Estimated by a model fitted to DFT

crystal  theory  remark  result
P4/nmm Ta2Se(001) on Cmc21 Ag2GeS3(110)  ML-predicted r2SCAN+rVV10  this method failed a lab check: work of separation  work per unit area to separate the interface into two free surfaces 0.38 J/m²
Pnma SnSe(100) on P63mc BeO(0001)B  ML-predicted r2SCAN+rVV10  -  work per unit area to separate the interface into two free surfaces 0.7 J/m²
Nb3B4(101) grown on CdTe(110)  ML-predicted r2SCAN+rVV10  this method failed a lab check: work of separation  work per unit area to separate the interface into two free surfaces 1.64 J/m²
interface between Hf(0001) and SrF2(111) (fluorite structure)  ML-predicted r2SCAN+rVV10  this method failed a lab check: a work of adhesion's change between two substrates  reversible work per unit area to separate the interface into two free surfaces 0.79 J/m²
Ta(111) grown on Ge4As2Te7(0001)  ML-predicted r2SCAN+rVV10  this method failed a lab check: work of separation  work per unit area to separate the interface into two free surfaces 3.35 J/m²
SrCO3(100) grown on hexagonal BN(0001)  ML-predicted r2SCAN+rVV10  -  work per unit area to separate the interface into two free surfaces 0.36 J/m²
NbSi2(10-10) grown on PaIr3(110)  ML-predicted r2SCAN+rVV10  -  work per unit area to separate the interface into two free surfaces 4.94 J/m²
Cr(100) grown on TlCl(100)  ML-predicted r2SCAN+rVV10  this method failed a lab check: work of separation  work per unit area to separate the interface into two free surfaces 0.44 J/m²
Al(110) grown on GdNbO4(110)  ML-predicted r2SCAN+rVV10  this method failed a lab check: work of separation  work per unit area to separate the interface into two free surfaces 0.92 J/m²
interface between La(001) and Li2O(110) (antifluorite structure)  ML-predicted r2SCAN+rVV10  this method failed a lab check: a work of adhesion's change between two substrates  reversible work per unit area to separate the interface into two free surfaces 0.9 J/m²
interface between Ir(111) and Ta-terminated Ta2N(10−11) (ε-Fe2N structure)  ML-predicted r2SCAN+rVV10  this method has passed no lab check, and failed one on pairs that react  reversible work per unit area to separate the interface into two free surfaces 5.74 J/m²
YbHg(111) grown on WN(10-10)  ML-predicted r2SCAN+rVV10  -  work per unit area to separate the interface into two free surfaces 1.82 J/m²
Pnma Pt2Ge3(100) on P4/nmm AcOBr(001)  ML-predicted r2SCAN+rVV10  this method failed a lab check: work of separation  work per unit area to separate the interface into two free surfaces 0.34 J/m²
ZrRh3(110) grown on TaMoN(001)  ML-predicted r2SCAN+rVV10  -  work per unit area to separate the interface into two free surfaces 2.81 J/m²
PtTe(0001) grown on BaNbO3(100)  ML-predicted r2SCAN+rVV10  -  work per unit area to separate the interface into two free surfaces 1.19 J/m²
RbSmO2(0001) grown on SnO2(100)  ML-predicted r2SCAN+rVV10  -  work per unit area to separate the interface into two free surfaces 0.6 J/m²